These calculated values have been blurred a little, so none is exact

* monoclinic HfO2 (P21/c), O_i defect immediately neighbouring the W_Hf substitutional defect: approximate HSE06 (remark: W_Hf–O_i(+2) is lower with its parts further apart) +3/+2 ionization level above the VBM 0.57 eV